Rough figures, taken from calculations and perturbed at random.

System: In in place of Al or Ga at the interface of Al0.5Ga0.5As on GaAs(001) (0.78×10¹⁴ per cm²); functional: approximate r2SCAN; segregation energy (from the interior of GaAs): about 0.00 eV.
In the case of Ga substituting for Si in atomic plane 4 of the interface between amorphous Ti<sub>0.62</sub>(Si,Ge)0.38 and Si<sub>0.5</sub>Ge<sub>0.5</sub> (site 1, coordinated by 2 Ge and 2 Si, sample 1), the shift of the electron barrier from approximate r²SCAN (VASP, relaxed, k points: 6) is 0.5 eV.
When Hf on In's site next to N on O's site in bixbyite In2O3 (Ia-3) is treated with approximate HSE06, the binding energy (positive if they attract) (between neutral defects) is 1.07 eV.
For YVO<sub>4</sub>(110) (I4<sub>1</sub>/amd)/GaN(10-10) (P6<sub>3</sub>mc), approximate r²SCAN+rVV10 with HSE06 band edges gives the valence offset (film less substrate) as about -1.62 eV.
Approximate r²SCAN (VASP, relaxed) puts the segregation energy from the bulk for wide sample 1 of the Si<sub>0.5</sub>Ge<sub>0.5</sub>/amorphous Ti<sub>0.50</sub>(Si,Ge)0.50 interface with As in place of Si at site 1 of layer 4 (surrounded by 2 Ge and 2 Si) at about -0.77 eV.
The electron barrier from the first layer into the second for the Al<sub>0.75</sub>Ga<sub>0.25</sub>Sb/In<sub>0.4375</sub>Ga<sub>0.5625</sub>As<sub>0.125</sub>Sb<sub>0.875</sub> interface, pseudomorphic on GaSb(001), according to approximate HSE06 + spin-orbit coupling, is -0.72 eV.
The approximate HSE06 result for the metastable transition level below conduction band (+3/+2) of a N monovacancy adjacent to a Si-for-Al substitution in wurtzite AlN (P6<sub>3</sub>mc) is 5.3 eV.
With exchange and correlation described by approximate HSE06, the binding energy (positive if they attract) (between neutral defects) for an O-for-N substitution adjacent to an O-for-N substitution in wurtzite GaN is -0.84 eV.
Note that the approximate r²SCAN+rVV10 work of separation for a Ga<sub>2</sub>AsP(100) (P-4m2) [zincblende (110)]/SrMg<sub>2</sub>Bi<sub>2</sub>(10-11) (P-3m1) junction is about 0.48 J/m².
The approximate HSE06 number for the metastable transition level below conduction band (-2/-3) of a Ge-for-Y substitution adjacent to a Ge-for-Y substitution in C-type Y<sub>2</sub>O<sub>3</sub> is 0.59 eV.
The approximate r²SCAN+rVV10 number for the work of separation of Pnma Cr3C(001) on I4/mmm BaO2(110) (remark: this method failed a lab check: work of separation) is about 5.46 J/m².
